Crystal  Space group  Theory  Remark  Result
Ca₂MnO₂I₂  P4/mnc  ML-r2SCAN+U+rVV10  -  highest magnetic moment on any atom 4.2 μ_B
amorphous Zr₇₂Hf₂₀Si₈  -  ML-r2SCAN meta-GGA  a learned potential made the glass  average number of nearest neighbors per atom 12.2
ordered HgSI₀.₅Br₀.₅  Imm2  ML-r2SCAN+rVV10  -  electron effective mass for density of states calculations 0.54 m₀
KSr₃Th₆Ag₂Pt₃  Pmm2  ML-r2SCAN+rVV10  -  interband contribution to ε2 at 2 eV 16.0
Y6Zn8In6Ag3Bi4  P-62m  ML-r2SCAN meta-GGA  -  interband contribution to ε2 at 3 eV 17.3
AgScF₄  P2₁/c  ML-r2SCAN meta-GGA  -  C12 37 GPa
RuRh₂Al₈  R3m  ML-r2SCAN meta-GGA  -  bulk modulus −V(∂P/∂V) 152 GPa
Ba₂GeTe₃O₁₂  P2₁  ML-r2SCAN shifted to the HSE06 gap  -  predicted excess of the optical onset over the energy gap 0.407 eV